Estimates, from a fitted model

Columns: ML-estimated band gap [eV]; ML-estimated Debye characteristic temperature [K]; ML-estimated thermal conductivity [W/(m K)]
CaLa₃Li₃O₇ (calcium lanthanum lithium oxide): 5.4 441 2.2
Hg1 N2 O2 Ru2: 0.9 287 6.6
Hg1 Na2 S6 Si2: 2.9 221 0.9
VNO: 1.3 542 10
Fe₂HgS₄ (iron mercury sulfide): 0.8 219 2.8
SrZnGa₂O₅ (strontium zinc gallium oxide): 3.9 411 3.1
K1 Na2 S3 Sb1: 2.6 220 0.9
AgSbEuSe3: 1.3 176 0.56